Neither calculated nor measured, every value below is a machine-learned model's estimate of what the named method would find. Some random noise has been added.

With ML-r2SCAN, the best-site segregation energy for Sn at a site normally held by Si located at the Si(001)/LaZn4 boundary (remark: an idealized interface) is -0.6 eV.
The pair stabilization energy (energy saved by combining two neutral defects into a neutral complex) that ML-HSE06 assigns to a substitutional Au atom as a nearest neighbour of Te on a host lattice site in diamond is 2.41 eV.
The ML-HSE06 result for the neutral binding energy (referenced to the two isolated neutral defects, positive if pairing is favoured) of a vacant lattice site and the Se-on-Ge substitution side by side in Ge is 2.2 eV.
We report the ML-r2SCAN best-site segregation energy for the Ni_i defect at the interface of Ni3Si on Ge(110) (remark: an idealized interface) as about -1.90 eV.
ML-HSE06 | Ge (Fd-3m) containing Cl at an interstitial site attached to a vacancy whose nearest neighbours include two In (remark: all defects neutral) | stepwise interstitial binding energy | 2.9 eV
With exchange and correlation described by ML-HSE06, the binding energy (cost of moving the two defects far apart, all species neutral) for a defect pair in quartz-type GeO2 with Mo substituting for Ge next to an interstitial Li atom is 3.24 eV.
The short answer is that the ML-r2SCAN relaxed work of separation (cost per unit area of detaching the film, with the impurity on the more favourable face) for Mo(110) on N-ended Ta2N(11-21) (ε-Fe2N structure) with Mn impurities at 1.2e15 cm⁻² trapped beneath the film (remark: not checked against measurements) is about 3.8 J/m2.
For a single Al interstitial with an interstitial Co atom as its nearest neighbour in SiGe, ordered as zinc blende (the real alloy is random), the neutral complex binding energy at the ML-HSE06 level of theory is 1.3 eV.
For the interface between Al3Sc(111) and TaSi2(0001) (C40 structure) containing 7.6e14 atoms/cm² of Mg (remark: not checked against measurements), the ML-r2SCAN relaxed adhesion energy (work per area to split the interface, minimized over which surface keeps the impurity) is about 1.6 J/m2.
Within the ML-HSE06 approximation, the neutral-state binding energy for P substituting for Ge adjacent to Se at a site normally held by Ge in SiGe, ordered as zinc blende (the real alloy is random) takes the value about 0.4 eV.
ML-r2SCAN predicts the interfacial dopant segregation energy for a single B interstitial at the plane of contact between Mg and Ge(001) (remark: an idealized interface) to be -2.8 eV.
In ML-HSE06, the pair binding energy associated with an extra Ag atom between lattice sites captured by the Si monovacancy in silicon (remark: all defects neutral) is 4.3 eV.
For a system consisting of In(101)/ZrO2(001) (tetragonal zirconia structure) with an amount of H equivalent to 1.57 ML between film and substrate (remark: not checked against measurements), the ML-r2SCAN separation energy per unit area (after relaxation, impurity kept on the side that minimizes the energy) is 0.16 J/m2.
Method: ML-r2SCAN+rVV10; property: interfacial work of separation (both surfaces relaxed, impurity retained by the one that binds it more strongly); structure: Ti-ended 211 MAX-type Ti2AlN(0001) coated with Tl(0001), with Si at 5.0 atoms per nm² at the boundary (remark: this method has passed no lab check, and failed one on pairs that react); value: 1.68 J/m2.
